Rough figures, taken from calculations and perturbed at random

approximate hybrid DFT (HSE06) gives a nearest-neighbor S$_{\mathrm{As}}$–Te$_{\mathrm{As}}$ pair in gallium monoarsenide a binding energy (positive if they attract) (S_As(+1) + Te_As(+1) → S_As–Te_As(+2)) of -0.27 eV.
approximate hybrid DFT (HSE06) gives Al on Zr's site next to a vacancy of O in HfZrO4 (Pc) (an ordered alloy) a binding energy (positive if they attract) (Al_Zr(0) + v_O(+2) → Al_Zr–v_O(+2)) of 1.02 eV.
approximate hybrid DFT (HSE06) gives La on Hf's site next to a vacancy of O in monoclinic HfO2 (P21/c) a binding energy (positive if they attract) (Fermi level at mid-gap) of 1.5 eV.
approximate hybrid DFT (HSE06) gives a nearest-neighbor Al$_{\mathrm{Si}}$–Hf$_{\mathrm{Si}}$ pair in quartz (silicon(IV) oxide) (P3$_{2}$21, no. 154) a binding energy (positive if they attract) (Al_Si(0) + Hf_Si(0) → Al_Si–Hf_Si(0)) of -0.26 eV.
approximate hybrid DFT (HSE06) predicts that a nearest-neighbor C$_{\mathrm{B}}$–O$_{\mathrm{N}}$ pair in h-boron nitride has a binding energy (positive if they attract) (between neutral defects) of 1.77 eV.
approximate hybrid DFT (HSE06) predicts that Au on Si's site next to interstitial Cr in diamond cubic Si (Fd-3m) has a binding energy (positive if they attract) (Au_Si(0) + Cr_i(+1) → Au_Si–Cr_i(+1)) of 0.83 eV.
approximate hybrid DFT (HSE06) predicts that a nearest-neighbor Al$_{\mathrm{Ga}}$–C$_{\mathrm{N}}$ pair in gallium mononitride has a binding energy (positive if they attract) (Al_Ga(0) + C_N(-1) → Al_Ga–C_N(-1)) of -0.44 eV.
approximate hybrid DFT (HSE06) predicts that As on Ge's site next to a vacancy of Ge in diamond-cubic Ge (Fd-3m) has a binding energy (positive if they attract) (As_Ge(+1) + v_Ge(-4) → As_Ge–v_Ge(-3)) of 1.35 eV.
approximate hybrid DFT (HSE06) predicts that a nearest-neighbor Ca$_{\mathrm{Zr}}$–Ti$_{\mathrm{Zr}}$ pair in monoclinic zirconium(IV) oxide (P2$_{1}$/c, no. 14) has a binding energy (positive if they attract) (Ca_Zr(-2) + Ti_Zr(0) → Ca_Zr–Ti_Zr(-2)) of 0.78 eV.
approximate hybrid DFT (HSE06) gives a nearest-neighbor Ca$_{\mathrm{La}}$–N$_{\mathrm{O}}$ pair in rhombohedral lanthanum aluminium oxide a binding energy (positive if they attract) (Ca_La(0) + N_O(+4) → Ca_La–N_O(+4)) of 2.34 eV.
approximate hybrid DFT (HSE06) predicts that a nearest-neighbor H$_{\mathrm{i}}$–H$_{\mathrm{i}}$ pair in indium gallium zinc oxide (P2/m, no. 10) (an ordered alloy) has a binding energy (positive if they attract) (H_i(+1) + H_i(+1) → H_i–H_i(+2)) of -0.24 eV.
approximate hybrid DFT (HSE06) predicts that a nearest-neighbor Vac$_{\mathrm{O}}$–Vac$_{\mathrm{O}}$ pair in cubic diindium trioxide has a binding energy (positive if they attract) (v_O(+2) + v_O(+2) → v_O–v_O(+4)) of -1.42 eV.
approximate hybrid DFT (HSE06) gives a nearest-neighbor Si$_{\mathrm{Al}}$–N$_{\mathrm{i}}$ pair in aluminium nitride a binding energy (positive if they attract) (Si_Al(+1) + N_i(+1) → Si_Al–N_i(+2)) of -0.65 eV.
approximate hybrid DFT (HSE06) predicts that a nearest-neighbor Ti$_{\mathrm{Si}}$–N$_{\mathrm{i}}$ pair in 4H-carborundum (P6$_{3}$mc, no. 186) (remark: Ti_Si–N_i can rearrange into a lower defect; N_i can rearrange into a lower defect) has a binding energy (positive if they attract) (between neutral defects) of 1.11 eV.
approximate hybrid DFT (HSE06) gives a nearest-neighbor O$_{\mathrm{S}}$–Ti$_{\mathrm{Mo}}$ pair in 2H-moly disulfide (P6$_{3}$/mmc, no. 194) a binding energy (positive if they attract) (O_S(0) + Ti_Mo(-2) → O_S–Ti_Mo(-2)) of -0.09 eV.
approximate hybrid DFT (HSE06) predicts that a nearest-neighbor Al$_{\mathrm{Zn}}$–H$_{\mathrm{i}}$ pair in zinc monoxide has a binding energy (positive if they attract) (Fermi level at the valence band's top) of -0.55 eV.
approximate hybrid DFT (HSE06) predicts that a nearest-neighbor Ge$_{\mathrm{Ga}}$–N$_{\mathrm{O}}$ pair in β-gallium sesquioxide has a binding energy (positive if they attract) (between neutral defects) of 2.34 eV.
approximate hybrid DFT (HSE06) predicts that Al on Ge's site next to a vacancy of O in rutile GeO2 (P42/mnm) has a binding energy (positive if they attract) (Al_Ge(-1) + v_O(+2) → Al_Ge–v_O(+1)) of 1.11 eV.
approximate hybrid DFT (HSE06) gives a nearest-neighbor As$_{\mathrm{Te}}$–P$_{\mathrm{Te}}$ pair in cadmium(II) telluride a binding energy (positive if they attract) (Fermi level at mid-gap) of -0.54 eV.
approximate hybrid DFT (HSE06) predicts that a nearest-neighbor La$_{\mathrm{Sr}}$–Sc$_{\mathrm{Ti}}$ pair in tetragonal strontium titanium trioxide (I4/mcm, no. 140) (remark: sensitive to the host's soft mode; the perfect host can distort, which the reference lacks) has a binding energy (positive if they attract) (between neutral defects) of 2.68 eV.